Calculated results with some random noise added

approximate HSE06 hybrid DFT run on monoclinic HfO2, Y on the Hf site complexed with Ti on the Hf site finished: binding energy E_b for Ti_Hf^0 + Y_Hf^0 ⇌ (Ti_Hf-Y_Hf)^0 (isolated defects minus complex) = 0.44 eV
approximate HSE06 hybrid DFT run on molybdenite (MoS2) (P63/mmc, #194), Mo vacancy defect complexed with Se on the S site finished: (0/-) level's depth below the conduction band minimum = 1.24 eV
approximate HSE06 hybrid DFT run on h-BN (P63/mmc), C on B's site next to C on N's site finished: binding energy E_b for C_B^0 + C_N^- ⇌ (C_B-C_N)^- (isolated defects minus complex) = 1.04 eV
approximate HSE06 hybrid DFT run on alpha-Al2O3 (R-3c, #167), O self-interstitial complexed with Ga on the Al site finished: (+/0) level relative to the valence band maximum = 1.17 eV
approximate HSE06 hybrid DFT run on HfZrO4 (Pc), N on O's site next to a vacancy of O, an ordered alloy (remark: a level of N_O–v_O may be missing) finished: binding energy E_b for N_O^- + Vac_O^+ ⇌ (N_O-Vac_O)^0 (isolated defects minus complex) = 0.11 eV
approximate HSE06 hybrid DFT run on α-quartz SiO2 (P3221, #154), S on the O site complexed with N on the O site (remark: the host may rearrange around N_O–S_O(+3); N_O–S_O(+3) may not be converged; the host may rearrange around N_O–S_O(+2)) finished: (3+/2+) level relative to the valence band maximum = 0.16 eV
approximate r2SCAN meta-GGA run on garnet Y3Al5O12 (Ia-3d, #230), interstitial La diffusion, +3 charge state (remark: r2SCAN's barrier changed by -0.34 eV from the smaller supercell to the larger, so it may not be converged in the cell's size; In r2SCAN a form with the displaced host atom further from the guest, or the host further rearranged, lies up to 0.4 eV below the lowest compact form) finished: barrier to long-range migration in three dimensions = 1.88 eV
approximate HSE06 hybrid DFT run on β-Ga2O3 (C2/m, #12), Li on the Ga site complexed with Fe on the Ga site finished: (2+/+) level relative to the valence band maximum = 0.31 eV
approximate HSE06 hybrid DFT run on tetragonal SnO (P4/nmm, #129), interstitial N diffusion, -1 charge state (remark: In r2SCAN a form with the displaced host atom further from the guest, or the host further rearranged, lies up to 0.5 eV below the lowest compact form) finished: migration energy barrier E_m parallel to the (0 0 1) plane = 1.89 eV
approximate HSE06 hybrid DFT run on diamond cubic Si, vacancy complexed with a N substitutional finished: binding energy E_b for neutral pair from neutral constituents (isolated defects minus complex) = 2.39 eV
approximate HSE06 hybrid DFT run on zircon (ZrSiO4), H interstitial complexed with the H interstitial finished: binding energy E_b for H_i^- + H_i^+ ⇌ (H_i-H_i)^0 (isolated defects minus complex) = 1.66 eV
approximate HSE06 hybrid DFT run on wurtzite GaN, Zn on the Ga site complexed with Sn on the Ga site finished: binding energy E_b for Fermi energy at the valence band edge (isolated defects minus complex) = 0.08 eV